Estimates, from a fitted model

For each compound: ML-estimated zero-frequency dielectric constant; ML-estimated forbidden gap [eV]; ML-estimated shear modulus G [GPa]; ML-estimated highest phonon frequency [cm^-1]; ML-estimated melting temperature [K]
Dy4Ti(SO)4: 26.2 0.96 49.4 594 1901
NdLaO3 (Pnma): 29.0 5.12 60 570 2474
PbSn0.79Si0.21O3: 52 3.32 43.8 896 1333
CaSiZrO5: 19.0 5.95 65 1002 1988
Sr2CdSO6: 12.4 4.84 36.6 1066 1621
GaN0.9999Ta0.0001: 9.4 3.38 120 685 2468
Ca3AlSbAs2: 16.6 1.11 30.3 336 1579
HO2Tb0.95Lu0.05: 14.0 5.16 49.4 2188 1614
Ba2Pr2Ni2Se6O13: 11.4 2.96 30.3 735 1353
CaLaFe3O7: 24.9 2.00 68 714 1784
K2MgMn0.01Ti0.99O4: 8.8 4.38 28.2 799 1529
MgZrNb0.12Ta1.88O8: 24.9 4.50 81 876 2052
ZnH2: 9.0 4.64 15.6 1785 417